Estimated by a model fitted to DFT

Calculations on Pm-3m LaSn<sub>3</sub>(110)/Amm2 BaTiO<sub>3</sub>(010) with surrogate r2SCAN+rVV10 (remark: this method failed a lab check: work of separation) yield an interfacial work of separation of 1.2 J m⁻². Calculations on Pm-3m SrTiO<sub>3</sub>(110)/Cmc2<sub>1</sub> BaZnF<sub>4</sub>(110) with surrogate r2SCAN+rVV10 yield an interfacial work of separation of 1.2 J m⁻². With surrogate r2SCAN+rVV10, we obtain for Pm-3m ErMg(110)/P2/c Lu<sub>2</sub>WO<sub>6</sub>(100) (remark: this method failed a lab check: work of separation) an interfacial work of separation of 2.5 J m⁻². With surrogate r2SCAN+rVV10, we obtain for R-3m Y<sub>2</sub>C(10-14)/Imm2 Cu<sub>2</sub>SnTe<sub>3</sub>(010) an interfacial work of separation of 2 J m⁻². Calculations on P4<sub>2</sub>/mnm IrO<sub>2</sub>(100)/Im-3m Ir<sub>3</sub>Ge<sub>7</sub>(110) with surrogate r2SCAN+rVV10 yield an interfacial work of separation of 2.4 J m⁻². Calculations on R32 Ni<sub>3</sub>Se<sub>2</sub>(10-11)/Pm-3m Ca<sub>3</sub>SnO(100) with surrogate r2SCAN+rVV10 (remark: this method failed a lab check: work of separation) yield an interfacial work of separation of 1.1 J m⁻². With surrogate r2SCAN+rVV10, we obtain for Pm-3m LiTl(100)/Pna2<sub>1</sub> ZnSiN<sub>2</sub>(100) (remark: this method failed a lab check: work of separation) an interfacial work of separation of 1.8 J m⁻². Calculations on P6/mmm LaZn<sub>5</sub>(10-10)/Cmc2<sub>1</sub> Bi<sub>2</sub>GeO<sub>5</sub>(100) with surrogate r2SCAN+rVV10 (remark: this method failed a lab check: work of separation) yield an interfacial work of separation of 2.3 J m⁻².